Al2UO6 in P-31m | ML-r2SCAN+U shifted to the HSE06 gap | long-wavelength Δn: 0.034
orthorhombic ordered SnTe0.5S0.5 in #26 | ML-r2SCAN+rVV10 shifted to the HSE06 gap | long-wavelength Δn: 0.36
triclinic CdHgBr3 in #2 | ML-r2SCAN+U shifted to the HSE06 gap | long-wavelength Δn: 0.265
orthorhombic RhCuNa2F7 in #74 | ML-r2SCAN shifted to the HSE06 gap | long-wavelength Δn: 0.058
triclinic Ag3La3Sr2Ba4Te12 in #2 | ML-r2SCAN+rVV10 shifted to the HSE06 gap | long-wavelength Δn: 0.045
orthorhombic FeNaSb2O6F2 in #30 | ML-r2SCAN+U shifted to the HSE06 gap | long-wavelength Δn: 0.090
monoclinic Ga2Se2BrCl in #8 | ML-r2SCAN+rVV10 shifted to the HSE06 gap | long-wavelength Δn: 0.123
Cs2Gd2TeS3 in R-3m | ML-r2SCAN+rVV10 shifted to the HSE06 gap | long-wavelength Δn: 0.088
triclinic AgV2NbO8 in #2 | ML-r2SCAN shifted to the HSE06 gap | long-wavelength Δn: 0.153
tetragonal MgGe11O20 in #115 | ML-r2SCAN+U shifted to the HSE06 gap | long-wavelength Δn: 0.0152
C9H11NO5S in P21 | ML-r2SCAN+rVV10 shifted to the HSE06 gap | long-wavelength Δn: 0.130
orthorhombic HfRbF5 in #74 | ML-r2SCAN shifted to the HSE06 gap | long-wavelength Δn: 0.0209
K3Cu3V2S8 in C2/m | ML-r2SCAN shifted to the HSE06 gap | long-wavelength Δn: 0.31
hexagonal Sn3B2Te6S3 in #186 | ML-r2SCAN+rVV10 shifted to the HSE06 gap | long-wavelength Δn: 0.32
NaFe2Tc3C6O6 in P-1 | ML-r2SCAN+U shifted to the HSE06 gap | long-wavelength Δn: 0.35
monoclinic SrB3O8 in #12 | ML-r2SCAN+U shifted to the HSE06 gap | long-wavelength Δn: 0.29